A machine-learned model estimated all of the following values to approximate the stated functional; they are not calculations or measurements. Some random noise has been added.

The short answer is that the estimated HSE06 neutral complex binding energy for the nearest-neighbour pair of an interstitial Pt atom and the Zr_i defect in Ge is about 1.2 eV.
With the estimated r2SCAN functional, the segregation energy per atom (most stable interface position minus a position inside the semiconductor) for Pd at an interstitial site placed at the ScSi-on-Si(111) interface (remark: an idealized interface) works out to -0.99 eV.
Within the estimated HSE06 approximation, the pairing energy (isolated neutral defects minus neutral pair, positive if bound) for substitutional Te on the O site as a nearest neighbour of the V_O defect in anatase TiO2 takes the value about 1.15 eV.
Here the binding energy (cost of moving the two defects far apart, all species neutral) for Ni at a site normally held by In and the S_O substitutional defect side by side in bixbyite In2O3 is given by estimated HSE06 as 0.57 eV.
The relaxed separation energy per unit area for the Cu(111)-on-anti-anatase-type Mo2N(001) interface carrying 5.5 atoms of S per square nanometre (remark: not checked against measurements), according to estimated r2SCAN, is 0.7 J/m².
The estimated HSE06 value of the pairing energy (isolated neutral defects minus neutral pair, positive if bound) for Sc at a site normally held by Ge immediately neighbouring the Sr-on-Si substitution in SiGe is 2.8 eV.
For reference, the estimated HSE06 binding energy for a pair of adjacent defects in zinc-blende GaSb comprising the Nb_i defect and substitutional Si on the Ga site (remark: all defects neutral) is about 0.1 eV.
Here the film-substrate work of separation (including relaxation, with the impurity remaining on the surface where it is more stable) for K(110) bonded to Ni2Si(100) (Co2Si structure) with an amount of N equivalent to 2.17 ML in between (remark: this method has passed no lab check, and failed one on pairs that react) is given by estimated r2SCAN+rVV10 as 1.1 J/m2.
For the Zr_i defect at the interface between VNi2 and Ge(001) (remark: an idealized interface), the estimated r2SCAN best-site segregation energy is about -2.5 eV.
The entry for As on the Si sublattice at an interface site in the ZrW2 (relaxed from COD 1540828)/Si(001) stack (remark: an idealized interface) records the estimated r2SCAN interface segregation energy (referenced to the dopant inside the semiconductor, negative if the best interface site attracts it) as about -0.8 eV.
In the case of the F_i defect trapped by the vacancy-dopant cluster P4V in germanium, the interstitial binding energy (relative to the existing neutral cluster and a distant neutral interstitial, positive if bound) from estimated HSE06 is about 1.2 eV.
Estimated sequential binding energy (energy with which the preformed neutral cluster holds one further neutral interstitial) for the defect in silicon made by adding one Al atom in an interstitial position to a vacancy whose nearest neighbours include two Ge (estimated HSE06): 6.27 eV.
This section concerns the 1NN complex of Cu on the Si sublattice with Cr at a site normally held by Si in Si (Fd-3m), whose pair binding strength (energy by which the neutral pair lies below its separate neutral constituents) in estimated HSE06 is 0.9 eV.
The estimated r2SCAN film-substrate work of separation (including relaxation, with the impurity remaining on the surface where it is more stable) for the Mg(0001)/rhombohedral oxyfluoride-type YOF(0001) boundary decorated with 5.8 atoms/nm² of F (remark: not checked against measurements) is 0.49 J/m².
